Source of all values: a machine-learned model estimating the named method's output, not calculations or measurements. Some random noise has been added.

When the Cr interstitial at the buried interface of TaMoN-covered Si(001) (remark: an idealized interface) is treated with ML-estimated r2SCAN meta-GGA, the best-site segregation energy is -2.8 eV.
The ML-estimated r2SCAN meta-GGA data give the segregation energy (dopant energy at the best interface site minus that inside the semiconductor) for P on a host lattice site at an interface site in the SrSi/Ge(001) stack (remark: an idealized interface) as about -1.29 eV.
Entry for the Mn_Si-Re_Si associate in silicon-I: ML-estimated HSE06 hybrid DFT Eb (neutral defects, isolated defects minus complex) = 1.9 eV.
Question: For Ag(111) bonded to N-terminated Ta2N(11-21) with H at a dose of 1.2e15 cm^-2 in between (remark: this method has passed no lab check, and failed one on pairs that react), what is the work of separation in ML-estimated r²SCAN+rVV10? Answer: about 1.12 J/m².
